Machine-learning estimates, not calculations

Compound	System	Method	Rate-limiting migration barrier [eV]
ZnTe	Mg on interstitial sites carrying total charge +2, zinc-blende	estimated r2SCAN	0.74